Surrogate-model predictions

{"compound": "4H-silicon carbide", "system": "complex formed by Fe at an interstitial site and a F-on-C substitution", "method": "ML-predicted HSE06", "pair binding energy (F_C^{+} + Fe_i^{0} ⇌ (F_C-Fe_i)^{+}, > 0 is attractive) [eV]": 1.4}